{"formula": "trigonal CsAlW2O8", "sg": "P-3m1", "xc": "ML-DFT (r2SCAN)", "r2SCAN high-frequency relative permittivity": 2.8}